Estimates for ideal, clean interfaces

hexagonal TaS2 (0001) with a trigonal IrGe4 (10-10) overlayer by surrogate r2SCAN+rVV10 -> ideal work of separation (W_sep) 1.06 J/m2
tetragonal PrSF (001) with an orthorhombic V3B4 (110) overlayer by surrogate r2SCAN+rVV10 (remark: this method failed a lab check: work of separation) -> ideal work of separation (W_sep) 1.54 J/m2
cubic CaO (100) with an anti-ThCr2Si2-type Gd2BiO2 (001) overlayer by surrogate r2SCAN+rVV10 (remark: this method failed a lab check: work of separation) -> ideal work of separation (W_sep) 0.77 J/m2
cubic HfRu (111) with a hexagonal Zn (0001) overlayer by surrogate r2SCAN+rVV10 -> ideal work of separation (W_sep) 3.49 J/m2
γ-Mg2GeO4 (110) with an orthorhombic RbO (001) overlayer by surrogate r2SCAN+rVV10 -> ideal work of separation (W_sep) 0.98 J/m2
hexagonal CdS (0001)A with a face-centered cubic Rh (111) overlayer by surrogate r2SCAN+rVV10 (remark: this method failed a lab check: work of separation) -> ideal work of separation (W_sep) 2.04 J/m2
tetragonal Hf3Si2 (100) with an orthorhombic Pd2B (010) overlayer by surrogate r2SCAN+rVV10 -> ideal work of separation (W_sep) 4.17 J/m2
P-3m1 Ho2O2Se(0001) on P-3m1 BaMg2As2(0001) by surrogate r2SCAN+rVV10 -> ideal work of separation (W_sep) 0.88 J/m2
interface between Rh (001) and CaTiO3 (001) (orthorhombic perovskite structure) by surrogate r2SCAN+rVV10 (remark: this method failed a lab check: a work of adhesion's change between two substrates) -> separation work 1.5 J/m2
Pbcm TlF(100) on R-3c TeO3(01-12) by surrogate r2SCAN+rVV10 -> ideal work of separation (W_sep) 0.81 J/m2
Pm-3m TbZn(100) on Pnnm In4Se3(100) by surrogate r2SCAN+rVV10 (remark: this method failed a lab check: work of separation) -> ideal work of separation (W_sep) 2.72 J/m2
rhombohedral CsICl2 (01-12) with a rhombohedral Ni3S2 (01-12) overlayer by surrogate r2SCAN+rVV10 (remark: this method failed a lab check: work of separation) -> ideal work of separation (W_sep) 1.48 J/m2
Fm-3m CsF(100) on I-4 Cu2ZnSnSe4(100) by surrogate r2SCAN+rVV10 -> ideal work of separation (W_sep) 0.24 J/m2
B2 NdCd (110) with an orthorhombic Pd3S (110) overlayer by surrogate r2SCAN+rVV10 -> ideal work of separation (W_sep) 3.38 J/m2
R32 Ni3S2(10-11) on Fd-3m CoCr2O4(100) by surrogate r2SCAN+rVV10 (remark: this method failed a lab check: work of separation) -> ideal work of separation (W_sep) 1.39 J/m2
orthorhombic CrB (010) with a tetragonal NbP (001) overlayer by surrogate r2SCAN+rVV10 -> ideal work of separation (W_sep) 4.72 J/m2